# Surrogate-model predictions for materials that may not exist

Cs3KSnO4 in P-1, (110) surface, from the bulk band edges
functional: ML-DFT (r2SCAN)
E_vac − E_VBM: 3.21 eV

P2Se7Si(0001) surface in P6_3/m, from the bulk band edges
functional: ML-hybrid DFT (HSE06)
E_vac − E_VBM: 6.06 eV

InAl4P5 in Imm2, (010) surface, from the bulk band edges
functional: ML-DFT (r2SCAN)
E_vac − E_VBM: 5.80 eV

Br6Cs2I12Na6SiY2(10-1) surface in P2_1/c, from the bulk band edges
functional: ML-hybrid DFT (HSE06)
E_vac − E_VBM: 6.51 eV

BaCuFPS4(100) surface in P2_12_12_1, from the bulk band edges
functional: ML-DFT (r2SCAN)
E_vac − E_VBM: 5.63 eV

dimagnesium silicide(331) surface in Fm-3m, from the bulk band edges
functional: ML-DFT (r2SCAN)
E_vac − E_VBM: 3.79 eV

PPdS4Tl(210) surface in I4/mcm, from the bulk band edges
functional: ML-hybrid DFT (HSE06)
E_vac − E_VBM: 6.12 eV

AgBiCr2O8(01-12) surface in P-3m1, from the bulk band edges
functional: ML-hybrid DFT (HSE06)
E_vac − E_VBM: 7.96 eV

zinc diphosphide(111) surface in P4_12_12, from the bulk band edges
functional: ML-hybrid DFT (HSE06)
E_vac − E_VBM: 5.85 eV

Ba8CoO44V14(100) surface in Pmma, from the bulk band edges
functional: ML-hybrid DFT (HSE06)
E_vac − E_VBM: 7.02 eV

niobium(III) fluoride(001) surface in I4/m, from the bulk band edges
functional: ML-DFT (r2SCAN)
E_vac − E_VBM: 5.23 eV

FPrS(100) surface in P4/nmm, from the bulk band edges
functional: ML-DFT (r2SCAN)
remark: 4f levels left out
E_vac − E_VBM: 5.71 eV